Nb7Ga6(01-12) [R-3m, no. 166]; ML-r²SCAN; vacuum work function 4.2 eV
AuScIn(110) [F-43m, no. 216]; ML-r²SCAN; vacuum work function 4.1 eV
CaIrCuSi2(112) [I-4m2, no. 119]; ML-r²SCAN; vacuum work function 4.1 eV
TaVN4 [Cmmm], (331) surface; ML-r²SCAN; vacuum work function 5.1 eV
AcGaN(01-15) [R-3m, no. 166]; ML-r2SCAN+rVV10; vacuum work function 3.0 eV
Ir8Au3(100) [C2/m, no. 12]; ML-r²SCAN; vacuum work function 5.1 eV
Y4SnTe2S(110) [Imma, no. 74]; ML-r2SCAN+rVV10; vacuum work function 3.2 eV
Sb4OC4(130) [I4/m, no. 87]; ML-r²SCAN; vacuum work function 4.4 eV
SrSc2Ni9 [R-3m], (10-17) surface; ML-r²SCAN; vacuum work function 3.5 eV
Pt2Ga(100) [Pmma, no. 51]; ML-r²SCAN; vacuum work function 4.9 eV
Nb2Se [P4/nmm], (001) surface; ML-vdW-DF3-opt2; vacuum work function 4.1 eV
Al2Zr3N4(30-1) [C2/m, no. 12]; ML-r²SCAN; vacuum work function 2.9 eV
Sc3GaC(011) [Imma, no. 74]; ML-r²SCAN; vacuum work function 3.7 eV
Ho2Br(321) [I4/mcm, no. 140]; ML-r²SCAN; vacuum work function 3.1 eV
ReSi2Ge2Ir2Os [P1], (001) surface; ML-r²SCAN; vacuum work function 4.8 eV
VAuSb(111) [P4/nmm, no. 129]; ML-r²SCAN; vacuum work function 4.4 eV